Rough figures, taken from calculations and perturbed at random.

In the approximate r²SCAN+rVV10 description of tetragonal Nb<sub>5</sub>Si<sub>3</sub>(110) on monoclinic Lu<sub>2</sub>SiO<sub>5</sub>(11-1) (remark: this method failed a lab check: work of separation), the interfacial work of separation is 1.71 J/m2.
For the (0/+1) defect level above the top of the valence band of a complex of B on the C site and a Si vacancy defect in 3C-SiC (remark: B_C–v_Si(+1) can rearrange into a lower defect; B_C–v_Si(0) can rearrange into a lower defect), approximate DFT (r2SCAN) yields -0.38 eV.
The approximate r²SCAN+rVV10 with HSE06 band edges functional places the valence band step from AlInAs<sub>2</sub> to IrP<sub>3</sub> for Im-3 IrP3(100) on P-4m2 AlInAs2(001) [zincblende (100)] at 0.87 eV.
Approximate DFT (r2SCAN) puts the pair binding energy for (Vac<sub>Ga</sub>-Vac<sub>O</sub>)<sup>+2</sup> formed from Vac<sub>Ga</sub><sup>0</sup> + Vac<sub>O</sub><sup>+2</sup> (energy cost of separating the pair) for a complex of a Ga vacancy defect and an O vacancy defect in monoclinic InGaZnO<sub>4</sub> (P2/m, No. 10, an ordered alloy) (remark: the host may rearrange around v_Ga–v_O(+2); a lower state of v_Ga–v_O(+2) may be missing; the host may rearrange around v_Ga(0); v_Ga can rearrange into a lower defect) at 1.79 eV.
For a complex of an O vacancy defect and a Zr vacancy defect in monoclinic HfZrO<sub>4</sub> (Pc, No. 7, an ordered alloy), the approximate hybrid DFT (HSE06) metastable (−5/−4) defect level below the bottom of the conduction band is about -0.1 eV.
Note on a complex of O on the N site and S on the N site in AlN: metastable (+1/+2) defect level below the bottom of the conduction band with approximate hybrid DFT (HSE06) is about 1.23 eV.
Within the approximate r²SCAN+rVV10 with HSE06 band edges approximation, the valence band step from HfS<sub>2</sub> to MoSi<sub>2</sub>N<sub>4</sub> for the HfS<sub>2</sub>/MoSi<sub>2</sub>N<sub>4</sub> vdW heterojunction (remark: this method failed a lab check: barrier for holes) takes the value 0.91 eV.
Within the approximate hybrid DFT (HSE06) approximation, the E<sub>seg</sub> (relative to bulk Si<sub>0.5</sub>Ge<sub>0.5</sub>) for interstitial Br at the Si<sub>0.5</sub>Ge<sub>0.5</sub>/Ge(001) interface (1.55×10¹⁴ per cm²) (remark: the alloy is an ordered stand-in) takes the value -0.07 eV.
The approximate DFT (r2SCAN) prediction for the change in the band discontinuities ΔE<sub>v</sub> and ΔE<sub>c</sub> (Al<sub>0.5</sub>Ga<sub>0.5</sub>As minus GaAs) of B_Al or B_Ga at the Al<sub>0.5</sub>Ga<sub>0.5</sub>As/GaAs(001) interface (1.56×10¹⁴ per cm²) is 0.0 eV.
In the case of a complex of Ge on the Si site and Cu in an interstitial position in alpha-quartz SiO<sub>2</sub>, the pair binding energy for (Ge<sub>Si</sub>-Cu<sub>i</sub>)<sup>+1</sup> formed from Ge<sub>Si</sub><sup>0</sup> + Cu<sub>i</sub><sup>+1</sup> (energy cost of separating the pair) from approximate hybrid DFT (HSE06) is about -0.13 eV.
Within approximate DFT (r2SCAN), the lowest total energy found for defects 3.47 Å apart minus that of the nearest pair in the -2 charge state for a complex of B on the Si site and C on the N site in sinoite (Si<sub>2</sub>N<sub>2</sub>O) (remark: B_Si–C_N can rearrange into a lower defect) comes to -0.48 eV.
Within the approximate hybrid DFT (HSE06) approximation, the pair binding energy for neutral pair from neutral constituents (energy cost of separating the pair) for Hf on Zr's site next to interstitial F in monoclinic ZrO2 (P21/c) (remark: Hf_Zr–F_i can rearrange into a lower defect; the host may rearrange around F_i(0); F_i can rearrange into a lower defect) takes the value -0.98 eV.
If approximate DFT (r2SCAN) is used for the In<sub>0.5</sub>Al<sub>0.5</sub>P/In<sub>0.5</sub>Ga<sub>0.5</sub>P(001) heterojunction with an interfacial O_P defect (1.55×10¹⁴ per cm²), the resulting site-energy difference ΔE (In<sub>0.5</sub>Al<sub>0.5</sub>P interior − In<sub>0.5</sub>Ga<sub>0.5</sub>P interior) is -0.96 eV.
For a system consisting of the Ir Σ11(113) grain boundary with O at interstitial site 3, the approximate DFT (r2SCAN) ΔE<sub>seg</sub> per defect is -1.17 eV.
In the approximate r²SCAN+rVV10 description of hexagonal WN(0001) on hexagonal Ti<sub>5</sub>Si<sub>3</sub>(0001), the interfacial work of separation is about 5.69 J/m2.
Based on approximate DFT (r2SCAN), the vacancy formation energy for migration of the Zr<sub>Ni</sub>–Vac<sub>Ni</sub> pair in Ni is estimated at 1.76 eV.
Using approximate DFT (r2SCAN), we find that the (−1/0) defect level above the top of the valence band for a complex of W on the Hf site and Y on the Hf site in monoclinic HfZrO<sub>4</sub> (Pc, No. 7, an ordered alloy) is 3.2 eV.
Going by approximate hybrid DFT (HSE06), the pair binding energy for neutral pair from neutral constituents (energy cost of separating the pair) for Sb on Si's site next to interstitial Ni in diamond cubic Si (Fd-3m) should be about -0.34 eV.
